Estimates, from a fitted model

Columns: ML-estimated band gap [eV]; ML-estimated bulk modulus B [GPa]; ML-estimated melting point T_m [K]; ML-estimated heat of formation [eV/atom]; ML-estimated static dielectric constant
AgYSeO is 2.2 80 1667 -2.14 21
Eu0.35Mn0.65SiN2 is 2.7 162 1900 -1.22 12
Zn0.93Al0.07O is 3.4 143 1976 -1.93 8
Al4Fe2O9 is 2.7 206 1921 -2.86 13
RbAgZrTe3 is 0.54 26.6 1184 -0.91 32
CaSn0.98N2O0.02 [R-3m] is 2.4 149 1878 -0.70 22
AlAs0.06P0.94 is 2.4 88 2242 -0.80 10
Cs2As8Se3 is 1.4 15.6 746 -0.39 12
Cs2NaLaMo3O12 is 3.9 34.9 1193 -2.42 8
Cs2HfBr6 [Fm-3m] is 4.2 12.6 1126 -1.98 7.3
KCd4In5Se12 is 1.7 28.7 1103 -0.72 11
RbHgGeSe3 is 2.0 19.6 798 -0.63 11
MnC2(SeO)2 is 3.0 22.7 759 -0.71 7.2
GdIO0.92S0.08 is 4.2 39.1 1711 -2.89 12
Ga2SbS4 is 2.3 23.6 1095 -0.71 14
Mg0.18Zn0.82Te is 2.4 47.6 1385 -0.68 10
Na2Ag4Se3 is 1.0 42.9 1098 -0.51 16
Y0.04Bi0.96F3 is 4.4 47.0 905 -2.44 43
Cs2Si(PSe3)2 is 2.1 13.8 803 -0.72 9
NaPrTe4 [P4/nbm] is 0.9 31.6 1197 -1.03 16
Rb2Nb1.96V0.04P2S11 is 2.0 17.3 966 -0.89 10
RbSm3Se5 is 1.9 38.7 1688 -2.04 14
Co0.6LaNb0.4O3 is 1.8 147 2036 -3.03 28
Na2Cd3S4O12 is 4.9 41.0 911 -1.57 8